At the ML-r²SCAN+U level, monoclinic Mg6Al18Ni3Ir2Ru (space group P21/c, monoclinic) shows a bulk elastic modulus of 104 GPa.

At the ML-r²SCAN+rVV10 level, the (010) surface of Ca2Ni (space group Pnma) shows a work function φ of 2.86 eV.

At the ML-r²SCAN+U level, triclinic Mg2CrTa2O8 (space group P-1, triclinic) shows a conduction-band effective mass of 6.2 m_0.

According to ML-DFT-r2SCAN, monoclinic Ba5Al4(0 1 0) surface (space group C2/m, monoclinic) has a work function φ of 2.28 eV.

According to ML-DFT-r2SCAN, KSm2CuW4O16 (space group Cc) (remark: 4f levels left out) has an estimated bandgap of 1.56 eV.

According to ML-DFT-r2SCAN, rhombohedral Ca2Ti2Fe15 (space group R-3m, rhombohedral) has an estimated bandgap of 0.00 eV.

According to ML-r²SCAN with HSE06 band edges, Mo3Ge on O-terminated diamond(001) (remark: this method failed a lab check) has a barrier height ΦBn of 3.19 eV.

According to ML-DD-RSH-CAM, the Li self-interstitial (Li_i) in trigonal LiLuTeS (space group P3m1, trigonal) (remark: further charges may be stable) has a (+/0) CTL above the VBM of 2.65 eV.

According to ML-r²SCAN+rVV10 with HSE06 band edges, cubic nickel monoaluminide (110)/tetragonal Na2HgO2(001) (remark: this method failed a lab check) has a barrier height ΦBn of 1.58 eV.

At the ML-r²SCANh level, YScNb6O12 (space group P-31m) (remark: without LO-TO splitting) shows a top zone-centre optical mode of 723 1/cm.

According to ML-DFT-r2SCAN, Sr2Y4Sc8NiPt3 (space group P-3m1) has a plasma energy ħω_p of 1.81 eV.

According to ML-DFT-r2SCAN, V2W2O11 (space group P1) has a high-frequency dielectric constant ε∞ (r2SCAN) of 5.55.

At the ML-DFT-r2SCAN level, NiSn2Pd2 (space group R-3m) shows a bulk elastic modulus of 130 GPa.

According to ML-DFT-r2SCAN, tetragonal MgMn3Ge2 (space group P4mm, tetragonal) has a bulk elastic modulus of 67 GPa.

At the ML-DFT-r2SCAN level, La3Zn4Ge2Si2 (space group Immm) shows a modulus of rigidity of 58 GPa.

At the ML-HSE06+SOC level, In0.5625Al0.4375P/Al0.9375Ga0.0625As0.5Sb0.5 on CdTe(001) (remark: this method failed a lab check) shows a conduction-band edge of Al0.9375Ga0.0625As0.5Sb0.5 above that of In0.5625Al0.4375P of 0.30 eV.

According to ML-DFT-r2SCAN, largely disordered AlPd on top of a-HfO2 (remark: a learned potential made the glass; this method failed a lab check) has an effective work function of 3.80 eV.

At the ML-r²SCAN+rVV10 with HSE06 band edges level, rhombohedral strontium cyanamide (01-12) covered by cubic potassium telluride (110), fit 2 shows a valence-band edge of K2Te above that of SrCN2 of 0.70 eV.

At the ML model of a dielectric-dependent hybrid+SOC level, the β-(InxGa1−x)2O3 (x = 0.25)/β-AlInxGa1−xO3 (x = 0.25) heterojunction, coherently strained to (001)-oriented β-In0.25Ga1.75O3 (remark: this method failed a lab check) shows a valence-band edge of β-In0.5Ga1.5O3 above that of β-AlIn0.25Ga0.75O3 of 0.20 eV.

According to ML-DFT-HSE06, orthorhombic RaPb2Be4Si4B4O21 (space group Pmn21, orthorhombic) has an estimated bandgap of 5.83 eV.

At the ML-DFT-HSE06 level, SrBe2(PO4)2 (space group P21/c) shows an ion-clamped dielectric constant of 2.50.

At the ML-r²SCAN+U level, C9H5BrO2 (space group P21) shows a direction-averaged coefficient of linear thermal expansion (CLTE) at 300 K of 20.0 ×10⁻⁶ K⁻¹.

At the ML-DFT-r2SCAN level, largely disordered Sc3Ni on top of a-ZrO2 (remark: a learned potential made the glass) shows an unrelaxed interfacial separation energy per unit area of 4.98 J/m².

According to ML-r²SCAN with HSE06 band edges, a Ba atom occupying a Rb lattice site (Ba_Rb) in monoclinic RbAg3S2 (space group C2/m, monoclinic) (remark: further charges may be stable) has a (+/0) CTL above the VBM of 1.11 eV.

At the ML-DFT-r2SCAN level, Zr2V2Co3Cu3Cl24 (space group P21/c) (remark: without LO-TO splitting) shows a top zone-centre optical mode of 373 1/cm.

At the ML-DFT-HSE06 level, monoclinic K3Rb5P2At3Se (space group Cm, monoclinic) shows an estimated bandgap of 0.93 eV.

According to ML-DFT-r2SCAN, monoclinic CuNaPS (space group Cm, monoclinic) (at 300 K) has a phonon thermal conductivity of the isotopically pure crystal of 1.38 W/m·K.

At the ML-DFT-r2SCAN level, orthorhombic LaYO3 (space group Pnma, orthorhombic) shows a directionally averaged lattice thermal conductivity κl at 300 K for a monoisotopic composition (Peierls–Boltzmann equation, r2SCAN) of 2.11 W/m·K.

According to ML-DFT-r2SCAN, orthorhombic La6MgSi2 (space group Immm, orthorhombic) has an estimated bandgap of 0.00 eV.

According to ML-r²SCAN+rVV10, the osmium(10-10)–monolayer indium monoselenide interface has an unrelaxed separation energy per unit area of 3.60 J/m².

At the ML-DFT-r2SCAN level, monoclinic Fe3(AsO4)2 (space group P21/c, monoclinic) shows a static dielectric constant of 9.5.

According to ML-DFT-HSE06, monoclinic Cu2B2O3I2 (space group C2, monoclinic) has an ion-clamped dielectric constant of 3.71.